Values estimated by a neural network for known or invented materials (not first-principles results).

ML-HSEsol run on K₂MgGeSe₄ in C2 finished: predicted band gap = 2.96 eV
ML-HSE06 hybrid DFT run on KLiCrO₄ in Cc finished: predicted band gap = 4.50 eV